A fitted model's guesses for possibly hypothetical materials (not first-principles results)

Q: What does ML-DFT-HSE06 give for GaSbS glass (atomic ratio Ga:Sb:S = 9:33:58) (remark: a learned potential made the glass)?
A: The estimated energy gap excluding band tails is 2.20 eV.

Task: estimate the ML-DFT-HSE06 result for GaSbSeS glass (atomic ratio Ga:Sb:Se:S = 14:2:24:60) (remark: a learned potential made the glass).
Answer: estimated energy gap excluding band tails 2.04 eV

Task: estimate the ML-DFT-HSE06 result for GeSiSbTe glass (atomic ratio Ge:Si:Sb:Te = 7:15:28:50) (remark: a learned potential made the glass).
Answer: estimated energy gap excluding band tails 1.38 eV

Task: estimate the ML-r²SCAN+D3 result for GaSiTeS glass (atomic ratio Ga:Si:Te:S = 11:13:54:22) (remark: a learned potential made the glass).
Answer: estimated energy gap excluding band tails 1.18 eV

Q: What does ML-r²SCAN+D3 give for GeSbSeS glass (atomic ratio Ge:Sb:Se:S = 7:10:40:43) (remark: a learned potential made the glass)?
A: The estimated energy gap excluding band tails is 1.66 eV.

Q: What does ML-DFT-r2SCAN give for Al–Sr–O glass (37.7 at.% Al, 2.8 at.% Sr and 59.4 at.% O) (remark: a learned potential made the glass)?
A: The estimated band gap Eg including band-tail states is 4.07 eV.

Task: estimate the ML-r²SCAN+D3 result for amorphous As18S82 (remark: a learned potential made the glass).
Answer: estimated energy gap excluding band tails 2.26 eV

Task: estimate the ML-DFT-HSE06 result for amorphous Al54Mg26Si20 oxide (remark: a learned potential made the glass).
Answer: estimated band gap Eg including band-tail states 5.16 eV

Q: What does ML-r²SCAN+D3 give for GeSiSbSe glass (atomic ratio Ge:Si:Sb:Se = 5:6:16:73) (remark: a learned potential made the glass)?
A: The estimated energy gap excluding band tails is 1.43 eV.

Q: What does ML-r²SCAN+D3 give for AlGeTe glass (atomic ratio Al:Ge:Te = 10:11:79) (remark: a learned potential made the glass)?
A: The estimated energy gap excluding band tails is 0.96 eV.

Task: estimate the ML-DFT-HSE06 result for Si–Sc–O–N glass (29.2 at.% Si, 6 at.% Sc, 59.6 at.% O and 5.2 at.% N) (remark: a learned potential made the glass).
Answer: estimated band gap Eg including band-tail states 4.97 eV

Q: What does ML-DFT-r2SCAN give for Al–Si–Sc–O glass (23.3 at.% Al, 12 at.% Si, 2.3 at.% Sc and 62.4 at.% O) (remark: a learned potential made the glass)?
A: The estimated band gap Eg including band-tail states is 4.37 eV.

Q: What does ML-DFT-HSE06 give for Si–Al–Y–La–O glass (14.8 at.% Si, 14.1 at.% Al, 5.9 at.% Y, 2.2 at.% La and 63 at.% O) (remark: a learned potential made the glass)?
A: The estimated band gap Eg including band-tail states is 5.65 eV.

Task: estimate the ML-DFT-HSE06 result for amorphous S19As10Se71 (remark: a learned potential made the glass).
Answer: estimated energy gap excluding band tails 2.33 eV

Q: What does ML-DFT-r2SCAN give for amorphous Y57Si43 oxide (remark: a learned potential made the glass)?
A: The estimated band gap Eg including band-tail states is 4.57 eV.

Q: What does ML-DFT-r2SCAN give for Si–Al–Mg–O glass (15 at.% Si, 12.2 at.% Al, 12.2 at.% Mg and 60.6 at.% O) (remark: a learned potential made the glass)?
A: The estimated band gap Eg including band-tail states is 4.22 eV.

Q: What does ML-DFT-HSE06 give for Sc–Al–O glass (23.6 at.% Sc, 16.4 at.% Al and 60 at.% O) (remark: a learned potential made the glass)?
A: The estimated band gap Eg including band-tail states is 5.20 eV.

Task: estimate the ML-DFT-HSE06 result for Sr–Al–Ta–Si–O glass (17.8 at.% Sr, 9.1 at.% Al, 7.9 at.% Ta, 4.7 at.% Si and 60.6 at.% O) (remark: a learned potential made the glass).
Answer: estimated band gap Eg including band-tail states 5.16 eV

Task: estimate the ML-DFT-HSE06 result for GeSiAsTe glass (atomic ratio Ge:Si:As:Te = 12:15:10:63) (remark: a learned potential made the glass).
Answer: estimated energy gap excluding band tails 1.46 eV

Task: estimate the ML-r²SCAN+D3 result for SiTeSeS glass (atomic ratio Si:Te:Se:S = 26:10:43:21) (remark: a learned potential made the glass).
Answer: estimated energy gap excluding band tails 1.98 eV

Q: What does ML-DFT-HSE06 give for Si–La–Ta–O glass (26.2 at.% Si, 4.4 at.% La, 3 at.% Ta and 66.4 at.% O) (remark: a learned potential made the glass)?
A: The estimated band gap Eg including band-tail states is 5.59 eV.

Q: What does ML-r²SCAN+D3 give for MgAsSbTeS glass (atomic ratio Mg:As:Sb:Te:S = 27:11:13:31:18) (remark: a learned potential made the glass)?
A: The estimated energy gap excluding band tails is 1.67 eV.

Q: What does ML-r²SCAN+D3 give for amorphous Sb18Si18Te41Ga23 (remark: a learned potential made the glass)?
A: The estimated energy gap excluding band tails is 1.25 eV.

Q: What does ML-DFT-HSE06 give for GaGeAsS glass (atomic ratio Ga:Ge:As:S = 15:35:11:39) (remark: a learned potential made the glass)?
A: The estimated energy gap excluding band tails is 1.92 eV.

Q: What does ML-DFT-HSE06 give for Si–Ti–Sc–O glass (28.6 at.% Si, 3 at.% Ti, 2 at.% Sc and 66.3 at.% O) (remark: a learned potential made the glass)?
A: The estimated band gap Eg including band-tail states is 5.15 eV.

Q: What does ML-DFT-HSE06 give for GeSbSeS glass (atomic ratio Ge:Sb:Se:S = 5:7:67:21) (remark: a learned potential made the glass)?
A: The estimated energy gap excluding band tails is 2.16 eV.

Task: estimate the ML-DFT-HSE06 result for amorphous Si77Sc23 oxide (remark: a learned potential made the glass).
Answer: estimated band gap Eg including band-tail states 5.72 eV

Q: What does ML-DFT-HSE06 give for Si–Al–Sc–Y–O–N glass (19.5 at.% Si, 7.7 at.% Al, 7 at.% Sc, 2.6 at.% Y, 59.4 at.% O and 3.8 at.% N) (remark: a learned potential made the glass)?
A: The estimated band gap Eg including band-tail states is 5.03 eV.

Task: estimate the ML-DFT-r2SCAN result for Si–Al–Y–Ti–O–N glass (15.5 at.% Si, 13 at.% Al, 9.8 at.% Y, 2.4 at.% Ti, 38 at.% O and 21.4 at.% N) (remark: a learned potential made the glass).
Answer: estimated band gap Eg including band-tail states 2.63 eV

Task: estimate the ML-DFT-r2SCAN result for Si–La–Ti–O–N glass (23.3 at.% Si, 7 at.% La, 6.6 at.% Ti, 48.6 at.% O and 14.5 at.% N) (remark: a learned potential made the glass).
Answer: estimated band gap Eg including band-tail states 2.36 eV

Q: What does ML-DFT-HSE06 give for SiAsSe glass (atomic ratio Si:As:Se = 21:30:49) (remark: a learned potential made the glass)?
A: The estimated energy gap excluding band tails is 2.43 eV.

Task: estimate the ML-DFT-HSE06 result for Si–Al–Sr–O glass (19.2 at.% Si, 14 at.% Al, 3.7 at.% Sr and 63.1 at.% O) (remark: a learned potential made the glass).
Answer: estimated band gap Eg including band-tail states 5.61 eV